ML estimates for known or invented materials (not calculations):

Formula	Symmetry	System	Theory	Remark	Result
cesium potassium titanium oxide (Cs5KTi2O7)	#4	temperature: 300	ML-r2SCAN meta-GGA	-	lattice contribution to the thermal conductivity at room temperature (directional average, single isotope per element, r2SCAN + BTE) 0.49 W/m·K
lithium dysprosium copper phosphide (LiDyCu2P2)	#1	-	ML-r2SCAN meta-GGA	-	ρ(300 K) 51 μΩ-cm
AgLa3S5	C2/m	(001) surface	ML-r2SCAN meta-GGA	-	specific surface energy 0.57 J/m²
Ba5MgSiGe25	#166	-	ML-r2SCAN meta-GGA	-	estimated energy band gap 0.00 eV
LaGdSeCl4	#20	-	ML-r2SCAN meta-GGA	-	r2SCAN high-frequency relative permittivity 4.48
lead selenide (Pb3Se7)	#1	-	ML-r2SCAN+rVV10	-	ΔHf -0.33 eV atom⁻¹
lanthanum molybdenum oxide (La6MoO12)	#148	Mo interstitial	ML-HSE06 hybrid DFT	further charges may be stable	(+/0) charge transition level above the VBM 3.37 eV
strontium aluminum oxide (SrAlO2)	#166	-	ML-r2SCAN, quasi-harmonic to first order	-	mean linear thermal expansion coefficient at room temperature from r2SCAN 10.5 ppm/°C
Zr(0001)/phosphorene monolayer contact	-	-	ML-r2SCAN+rVV10 with HSE06 band edges	this method failed a lab check	ΦBn 0.80 eV
indium aluminum phosphide (In2AlP3)	#36	-	ML-HSE06 hybrid DFT	-	estimated energy band gap 2.26 eV
cadmium beryllium oxide (Cd8Be3O11)	#71	-	ML-HSE06 hybrid DFT	-	estimated energy band gap 1.44 eV
Ta2Se/Bi2Te3 monolayer contact	-	-	ML-r2SCAN+rVV10	-	energy per unit area to separate the interface into unrelaxed slabs 0.30 J/m²
FrTaSiS5	P-1	Si on Fr's site	ML-HSE06 hybrid DFT	further charges may be stable	(0/-) charge transition level above the VBM 1.53 eV
Sr2Sn2Bi intermetallic	#71	-	ML-r2SCAN meta-GGA	-	ΔHf -0.69 eV atom⁻¹
a-Ga0.58Al0.19Sr0.15Si0.08O1.47	-	-	ML-r2SCAN+rVV10	a learned potential made the glass	Young's modulus (Y) 92 GPa
Cs2O(0001) deposited on BeO(10-10), lattice match 3	-	-	ML-r2SCAN+rVV10 with HSE06 band edges	-	VBO (Cs2O relative to BeO) 5.94 eV